Surrogate-model predictions for possibly hypothetical materials:

When amorphous Zr–Al–Hf–Si–O (21.9 at.% Zr, 5.1 at.% Al, 4.8 at.% Hf, 2.4 at.% Si and 65.8 at.% O) is calculated with ML-r²SCAN+rVV10 (remark: a learned potential made the glass), the Young's modulus is 137 GPa.

When amorphous Bi–Hf–O–N (30.6 at.% Bi, 13.8 at.% Hf, 20 at.% O and 35.6 at.% N) is calculated with ML-r²SCAN+rVV10 (remark: a learned potential made the glass), the Young's modulus is 66 GPa.

We ran ML-r²SCAN+rVV10 on amorphous Al–Mg–Lu–O (25.1 at.% Al, 12.3 at.% Mg, 5.1 at.% Lu and 57.5 at.% O) (remark: a learned potential made the glass) and found that its Young's modulus is 133 GPa.

We ran ML-r²SCAN+rVV10 on amorphous Bi–Te–O (21.8 at.% Bi, 15.2 at.% Te and 63 at.% O) (remark: a learned potential made the glass) and found that its Young's modulus is 41.3 GPa.

When amorphous CaPdZrTi (atomic ratio Ca:Pd:Zr:Ti = 40:25:23:12) is calculated with ML-r2SCAN (remark: a learned potential made the glass; the modulus is about 15% above a fully relaxed glass's), the Young's modulus is 35.0 GPa.

We ran ML-r²SCAN+rVV10 on amorphous Zr–Ti–Bi–O (14.2 at.% Zr, 12.8 at.% Ti, 7.6 at.% Bi and 65.4 at.% O) (remark: a learned potential made the glass) and found that its Young's modulus is 106 GPa.

We ran ML-r²SCAN+rVV10 on amorphous AsSb (atomic ratio As:Sb = 74:26) (remark: a learned potential made the glass) and found that its Young's modulus is 31.0 GPa.

When amorphous Hf–Ge–O (23.7 at.% Hf, 9.7 at.% Ge and 66.7 at.% O) is calculated with ML-r²SCAN+rVV10 (remark: a learned potential made the glass), the Young's modulus is 123 GPa.

When amorphous Ge53Cu26Ga21 oxide is calculated with ML-r²SCAN+rVV10 (remark: a learned potential made the glass), the Young's modulus is 66 GPa.

When amorphous Y36Ti29Hf22Al13 oxide is calculated with ML-r²SCAN+rVV10 (remark: a learned potential made the glass), the Young's modulus is 128 GPa.

We ran ML-r²SCAN+rVV10 on amorphous GeTeS (atomic ratio Ge:Te:S = 6:50:44) (remark: a learned potential made the glass) and found that its Young's modulus is 16.9 GPa.

When amorphous CoTaHf (atomic ratio Co:Ta:Hf = 81:10:9) is calculated with ML-r2SCAN (remark: a learned potential made the glass; the modulus is about 15% above a fully relaxed glass's), the Young's modulus is 157 GPa.

We ran ML-r²SCAN+rVV10 on amorphous In37S27B21Al15 oxide (remark: a learned potential made the glass) and found that its Young's modulus is 69 GPa.

We ran ML-r²SCAN+rVV10 on amorphous Ta–Ge–Zr–Te–O (15.7 at.% Ta, 7.4 at.% Ge, 4.6 at.% Zr, 3.1 at.% Te and 69.3 at.% O) (remark: a learned potential made the glass) and found that its Young's modulus is 82 GPa.

When amorphous Al–Hf–Ti–O (26 at.% Al, 9.4 at.% Hf, 2.3 at.% Ti and 62.3 at.% O) is calculated with ML-r²SCAN+rVV10 (remark: a learned potential made the glass), the Young's modulus is 155 GPa.

When amorphous Co39Pt49W12 is calculated with ML-r2SCAN (remark: a learned potential made the glass; the modulus is about 15% above a fully relaxed glass's), the Young's modulus is 140 GPa.

We ran ML-r²SCAN+rVV10 on amorphous Sn–Hf–Si–O (23.7 at.% Sn, 6.7 at.% Hf, 3 at.% Si and 66.7 at.% O) (remark: a learned potential made the glass) and found that its Young's modulus is 125 GPa.

We ran ML-r²SCAN+rVV10 on amorphous Hf49Al43Ti8 oxide (remark: a learned potential made the glass) and found that its Young's modulus is 152 GPa.

When amorphous As61W31Zr8 oxide is calculated with ML-r²SCAN+rVV10 (remark: a learned potential made the glass), the Young's modulus is 41.0 GPa.

When amorphous CoLaN (atomic ratio Co:La:N = 37:35:28) is calculated with ML-r2SCAN (remark: a learned potential made the glass; the modulus is about 15% above a fully relaxed glass's), the Young's modulus is 64 GPa.

When amorphous Hf–Ba–O–N (24.4 at.% Hf, 19.2 at.% Ba, 33.3 at.% O and 23.1 at.% N) is calculated with ML-r²SCAN+rVV10 (remark: a learned potential made the glass), the Young's modulus is 72 GPa.

When amorphous Ge31Te55S14 is calculated with ML-r²SCAN+rVV10 (remark: a learned potential made the glass), the Young's modulus is 21.1 GPa.

We ran ML-r²SCAN+rVV10 on amorphous Si–Al–B–O–N (28.6 at.% Si, 10.2 at.% Al, 2 at.% B, 26 at.% O and 33.1 at.% N) (remark: a learned potential made the glass) and found that its Young's modulus is 178 GPa.

When amorphous WSiNO (atomic ratio W:Si:N:O = 34:28:25:13, 2.655 g/cm3) is calculated with ML-r²SCAN+rVV10 (remark: a learned potential made the glass), the Young's modulus is 208 GPa.

When amorphous Si–B–Al–O (17.5 at.% Si, 14.2 at.% B, 4.7 at.% Al and 63.5 at.% O) is calculated with ML-r²SCAN+rVV10 (remark: a learned potential made the glass), the Young's modulus is 49.5 GPa.

We ran ML-r²SCAN+rVV10 on amorphous Si–P–B–O (16.3 at.% Si, 10.1 at.% P, 6.2 at.% B and 67.3 at.% O) (remark: a learned potential made the glass) and found that its Young's modulus is 53 GPa.

We ran ML-r²SCAN+rVV10 on amorphous Hf–Si–Al–O–N (20.3 at.% Hf, 9.8 at.% Si, 6.2 at.% Al, 52.3 at.% O and 11.5 at.% N) (remark: a learned potential made the glass) and found that its Young's modulus is 139 GPa.

We ran ML-r²SCAN+rVV10 on amorphous WGeSe (atomic ratio W:Ge:Se = 13:42:45) (remark: a learned potential made the glass) and found that its Young's modulus is 38.7 GPa.

When amorphous Si78Zr12B10 is calculated with ML-r2SCAN (remark: a learned potential made the glass; the modulus is about 15% above a fully relaxed glass's), the Young's modulus is 106 GPa.

We ran ML-r²SCAN+rVV10 on amorphous AgTeSe (atomic ratio Ag:Te:Se = 12:80:8) (remark: a learned potential made the glass) and found that its Young's modulus is 24.5 GPa.

When amorphous Mg–Zr–O (28.8 at.% Mg, 14.2 at.% Zr and 57.1 at.% O) is calculated with ML-r²SCAN+rVV10 (remark: a learned potential made the glass), the Young's modulus is 131 GPa.

When amorphous TaZrTiSi (atomic ratio Ta:Zr:Ti:Si = 67:16:8:9) is calculated with ML-r2SCAN (remark: a learned potential made the glass; the modulus is about 15% above a fully relaxed glass's), the Young's modulus is 127 GPa.